Estimates, from a fitted model

# ML-estimated heat of formation [eV/at.]; ML-estimated thermal conductivity k [W/(m K)]
Cs<sub>2</sub>ZnHg<sub>2</sub>Br<sub>8</sub>: -1.19 0.279
Yb<sub>3</sub>Te<sub>4</sub> (#62): -1.57 0.98
Al<sub>50</sub>N<sub>2</sub>: -0.09 88
CaB<sub>4</sub>SeS<sub>6</sub>: -0.80 3.30
YIr<sub>5</sub>: -0.27 22.8
Cu<sub>0.99</sub>Zn<sub>0.01</sub>AsO<sub>5.5</sub>H<sub>4</sub>: -1.13 2.76
TeCl<sub>2</sub>: -0.51 1.22
Sb<sub>15</sub>Se<sub>22</sub> (#12): -0.25 1.03
LuTl: -0.42 24.4
NiMn<sub>2</sub>: -0.13 25.3
Sn<sub>4</sub>N<sub>17</sub>: 0.53 12.0
Ni<sub>2</sub>ZnCaO<sub>4</sub>: -1.88 5.6
FeBrO: -1.25 6.9
CeMnO<sub>3</sub>: -2.99 3.44
BaNaO (I4/mmm): -1.81 14.1
Tl<sub>2</sub>MoI<sub>6</sub>O<sub>18</sub>: -0.61 0.91